Machine-learning estimates, not calculations

formula, theory, remark, ideal work of separation [J m-2]
Sr(001)/Y-terminated YB2(0001) stack, ML-predicted r2SCAN+rVV10, "this method has passed no lab check, and failed one on pairs that react", 1.02
cubic TaC(100)/hexagonal LaCu2(10-11) interface, ML-predicted r2SCAN+rVV10, -, 2.1
tetragonal MnPt(110)/rhombohedral BiAlO3(11-20) interface, ML-predicted r2SCAN+rVV10, this method failed a lab check: work of separation, 2.14
R-3 ZnPdF6(0001) on P3221 SiO2(10-10), ML-predicted r2SCAN+rVV10, -, 1.36